Estimates for ideal, clean interfaces

{"compound": "molybdenum(110) on yttrium orthoaluminate (010)", "method": "estimated r²SCAN+rVV10", "remark": "this method failed a lab check: a work of adhesion's change between two substrates", "work of separation [J/m²]": 2.77}
{"compound": "Fd-3m SrPd2(110)/P6_3/mmc rhodium monotelluride (10-10) stack", "method": "estimated r²SCAN+rVV10", "work of separation [J/m²]": 1.81}
{"compound": "P4/mmm PdHg(110)/P2_1/m hafnium triselenide (001) stack", "method": "estimated r²SCAN+rVV10", "remark": "this method failed a lab check: work of separation", "work of separation [J/m²]": 0.79}
{"compound": "P2_1/c Ba3As14(010)/P2_1/c hafnium oxide (10-1) stack", "method": "estimated r²SCAN+rVV10", "work of separation [J/m²]": 0.82}
{"compound": "F-43m lithium zinc phosphide (110)/P-4m2 AlGaAs2(100) [zincblende (110)] stack", "method": "estimated r²SCAN+rVV10", "work of separation [J/m²]": 1.73}
{"compound": "R-3m cadmium chloride (0001)/R-3m RbDyS2(10-14) stack", "method": "estimated r²SCAN+rVV10", "work of separation [J/m²]": 0.29}
{"compound": "Pm-3m HoTl(110)/Fm-3m manganese selenide (100) stack", "method": "estimated r²SCAN+rVV10", "remark": "this method failed a lab check: work of separation", "work of separation [J/m²]": 1.4}
{"compound": "Pm-3m Sc3InN(110)/P6/mmm niobium diboride (10-11) stack", "method": "estimated r²SCAN+rVV10", "work of separation [J/m²]": 2.6}